These calculated values have been blurred a little, so none is exact

We ran approximate r2SCAN on the +1 state of interstitial Zr atoms in GaAs (F-43m) (zinc-blende, unpaired electrons: 3) (remark: If the spin changes on the way, to 1 unpaired electrons, the barrier in r2SCAN could be as low as 1.26 eV) and found that its migration enthalpy (in all three dimensions) is 2.11 eV. When the Ta_Hf-H_i pair in monoclinic HfO2 (P21/c) is calculated with approximate HSE06, the binding energy (positive if they attract) (Ta_Hf(0) + H_i(-1) → Ta_Hf–H_i(-1)) is 0.74 eV. When the lanthanum vacancy beside zirconium on the lanthanum site in hexagonal La2O3 is calculated with approximate HSE06 (remark: the host may rearrange around Zr_La–v_La(-4); Zr_La–v_La(-4) may not be converged), the energy gain upon Zr_La(-1) + v_La(-3) → Zr_La–v_La(-4) is -0.32 eV. We ran approximate HSE06 on a La_Al substitution next to zinc in place of one aluminum atom in α-Al2O3 (R-3c) and found that its binding energy (positive if they attract) (La_Al(+1) + Zn_Al(0) → La_Al–Zn_Al(+1)) is 0.65 eV. We ran approximate HSE06 on a complex of substitutional gallium on the hafnium sublattice and substitutional yttrium on the hafnium sublattice in HfZrO4 (Pc) (an ordered alloy) (remark: the host may rearrange around Ga_Hf–Y_Hf(0)) and found that its charge-neutral pair binding energy is 0.62 eV. When one Cr atom in an interstitial position and the Al_Si substitutional defect side by side in diamond cubic Si is calculated with approximate HSE06, the binding energy with the Fermi level at mid-gap is 0.56 eV. We ran approximate HSE06 on the C monovacancy immediately neighbouring a single C vacancy in 4H-SiC and found that its E(+1/0) − E_VBM is 1.12 eV. We ran approximate HSE06 on Ga on Ge's site next to Ga on Ge's site in rutile GeO2 (P42/mnm) and found that its binding energy with pair and constituents neutral is 0.4 eV. When an In atom occupying a Cd site paired with a V_Te vacancy in zinc-blende CdTe is calculated with approximate HSE06, the fixed-charge binding energy for In_Cd(+1) + v_Te(0) + 2 e⁻ → In_Cd–v_Te(-1) is 0.98 eV. We ran approximate HSE06 on the B_Be substitutional defect in the first coordination shell of F on the O sublattice in wurtzite BeO (remark: B_Be–F_O(-4) can rearrange into a lower defect; B_Be–F_O(-4) may not be converged; B_Be–F_O can rearrange into a lower defect; B_Be(-4) can rearrange into a lower defect; B_Be(-4) may not be converged; some electrons of F_O(-3) may be the host's own) and found that its binding energy with the Fermi level at the conduction band's bottom is -0.42 eV. When S at a site normally held by As immediately neighbouring substitutional Be on the Ga site in In0.5Ga0.5As, with In and Ga in alternate (001) planes (the real alloy is mostly random) is calculated with approximate HSE06, the fixed-charge binding energy (q = 0) is 0.38 eV. We ran approximate HSE06 on the F_O-Hf_Ga pair in β-Ga2O3 (C2/m) and found that its binding energy (positive if they attract) (Fermi level at the host's own trapped hole's level) is -0.64 eV. When the Hf_Si-O_i pair in α-quartz SiO2 (P3221) is calculated with approximate HSE06 (remark: Hf_Si–O_i(+1) is lower with its parts further apart), the thermodynamic charge transition level (+1/0) from the valence band is 0.82 eV. We ran approximate HSE06 on C on N's site next to Ge on Al's site in wurtzite AlN and found that its energy gain upon C_N(0) + Ge_Al(+1) → C_N–Ge_Al(+1) is 0.76 eV. When the first-neighbour pair formed by Ga on the Sn sublattice and the Ga_Sn substitutional defect in rutile SnO2 is calculated with approximate HSE06, the energy released by the reaction Ga_Sn(-1) + Ga_Sn(0) → Ga_Sn–Ga_Sn(-1) is 0.94 eV. We ran approximate r2SCAN on vacancy-assisted P on N sites (with V_N) in rock-salt ZrN and found that its long-range migration barrier (in all three dimensions) is 3.74 eV. When Ta_int(+2) in germanium (unpaired electrons: 3) is calculated with approximate r2SCAN, the diffusion barrier (in all three dimensions) is 0.96 eV. When Cr_i [+3] in Y3Al5O12 (garnet, unpaired electrons: 3) is calculated with approximate r2SCAN, the migration barrier (in all three dimensions) is 0.92 eV. When interstitial C atoms in the 0 charge state in bulk 2H-MoS2 is calculated with approximate r2SCAN, the long-range migration barrier (within the (0 0 1) plane) is 2.11 eV. When a Fe atom occupying a Ga site paired with interstitial Ga in wurtzite GaN is calculated with approximate HSE06 (remark: Fe_Ga–Ga_i(+3) has rearranged away from the named sites), the binding energy of the +3 complex is 1.59 eV. We ran approximate HSE06 on a Be_B substitution beside As replacing a B atom in cubic BAs (F-43m) and found that its transition level above valence band (0/-1) is 1.75 eV. When Ga on In's site next to interstitial O in bixbyite In2O3 (Ia-3) is calculated with approximate HSE06, the binding energy (positive if they attract) (between neutral defects) is 0.96 eV.